Rough figures, taken from calculations and perturbed at random

compound & symmetry & system & method & remark & result \\
\hline
zinc-blende GaAs & F-43m & N on As's site next to a vacancy of As & approximate HSE06 & N_As–v_As can rearrange into a lower defect; v_As can rearrange into a lower defect & pairing energy for N$_{\mathrm{As}}$ (q = 0) + V$_{\mathrm{As}}$ (q = +1) -> (N$_{\mathrm{As}}$–V$_{\mathrm{As}}$) (q = +1) (positive means attraction) 0.13 eV \\
monoclinic ZrO$_2$ & - & complex formed by a substitutional carbon impurity at the oxygen site and a substitutional strontium impurity at the zirconium site (CO–SrZr) & approximate HSE06 & - & (0/2+) transition level above the valence band 3.4 eV \\
baddeleyite-type HfO$_2$ & - & complex formed by a substitutional calcium impurity at the hafnium site and a substitutional nitrogen impurity at the oxygen site (CaHf–NO) & approximate HSE06 & - & (+/2+) double donor level above the valence band 1.22 eV \\
HfZrO4 & Pc & La on Hf's site next to Sc on Hf's site, an ordered alloy & approximate HSE06 & the host may rearrange around La_Hf–Sc_Hf(0) & pairing energy for La$_{\mathrm{Hf}}$ (q = 0) + Sc$_{\mathrm{Hf}}$ (q = 0) -> (La$_{\mathrm{Hf}}$–Sc$_{\mathrm{Hf}}$) (q = 0) (positive means attraction) 1.2 eV \\
4H-SiC & - & complex formed by a carbon interstitial and a carbon interstitial (C$_{\mathrm{i}}$–C$_{\mathrm{i}}$) & approximate HSE06 & - & pairing energy for E$_F$ at midgap (positive means attraction) 5.42 eV \\
h-BN & - & complex formed by a boron-on-nitrogen antisite defect and a substitutional carbon impurity at the nitrogen site (BN–CN) & approximate HSE06 & B_N(+1) may not be converged & pairing energy for B$_{\mathrm{N}}$ (q = +1) + C$_{\mathrm{N}}$ (q = 0) -> (B$_{\mathrm{N}}$–C$_{\mathrm{N}}$) (q = +1) (positive means attraction) 1.93 eV \\
beta-Si$_3$N$_4$ & - & complex formed by a substitutional hafnium impurity at the silicon site and a substitutional magnesium impurity at the silicon site (HfSi–MgSi) & approximate HSE06 & the host may rearrange around Hf_Si–Mg_Si(+1) & pairing energy for Hf$_{\mathrm{Si}}$ (q = 0) + Mg$_{\mathrm{Si}}$ (q = 0) + h⁺ -> (Hf$_{\mathrm{Si}}$–Mg$_{\mathrm{Si}}$) (q = +1) (positive means attraction) 0.79 eV \\
alpha-Ge & - & complex formed by substitutional antimony and substitutional tin (SbGe–SnGe) & approximate HSE06 & - & pairing energy for E$_F$ at midgap (positive means attraction) -0.01 eV \\
rhombohedral LaAlO3 & R-3c & F on O's site next to Hf on Al's site & approximate HSE06 & - & (+/2+) double donor level above the valence band 5.37 eV \\
cubic Sc$_2$O$_3$ & - & complex formed by a substitutional fluorine impurity at the oxygen site and a substitutional zirconium impurity at the scandium site (FO–ZrSc) & approximate HSE06 & - & pairing energy for F$_{\mathrm{O}}$ (q = -1) + Zr$_{\mathrm{Sc}}$ (q = -1) -> (F$_{\mathrm{O}}$–Zr$_{\mathrm{Sc}}$) (q = -2) (positive means attraction) -0.34 eV \\
Y3Al5O12 & Ia-3d & As migration by the interstitial mechanism, garnet, charge +3 & approximate r²SCAN & - & migration energy along [1 1 1] 0.8 eV \\
beta-Ga$_2$O$_3$ & C2/m & complex formed by a substitutional carbon impurity at the oxygen site and interstitial hydrogen (C$_{\mathrm{O}}$–H$_{\mathrm{i}}$) & approximate HSE06 & - & (−/+) transition level above the valence band 2.21 eV \\
wurtzite GaN & P6$_3$mc & complex formed by a substitutional calcium impurity at the gallium site and a substitutional magnesium impurity at the gallium site (CaGa–MgGa) & approximate HSE06 & - & pairing energy for Ca$_{\mathrm{Ga}}$ (q = 0) + Mg$_{\mathrm{Ga}}$ (q = 0) -> (Ca$_{\mathrm{Ga}}$–Mg$_{\mathrm{Ga}}$) (q = 0) (positive means attraction) 0.41 eV \\
bixbyite In2O3 & Ia-3 & Ga on In's site next to Si on In's site & approximate HSE06 & - & pairing energy for neutral defects (positive means attraction) 0.04 eV \\
α-quartz SiO$_2$ & - & complex formed by a substitutional nitrogen impurity at the oxygen site and a substitutional sulfur impurity at the oxygen site (NO–SO) & approximate HSE06 & the host may rearrange around N_O–S_O(+2) & pairing energy for N$_{\mathrm{O}}$ (q = +1) + S$_{\mathrm{O}}$ (q = +1) -> (N$_{\mathrm{O}}$–S$_{\mathrm{O}}$) (q = +2) (positive means attraction) 1.48 eV \\
rutile TiO$_2$ & P4$_2$/mnm & complex formed by an oxygen vacancy and a titanium vacancy (VO–VTi) & approximate HSE06 & sensitive to the host's soft mode; the host may rearrange around v_O–v_Ti(+1); the host may rearrange around v_Ti(-1) & pairing energy for V$_{\mathrm{O}}$ (q = +2) + V$_{\mathrm{Ti}}$ (q = -1) -> (V$_{\mathrm{O}}$–V$_{\mathrm{Ti}}$) (q = +1) (positive means attraction) 1.02 eV \\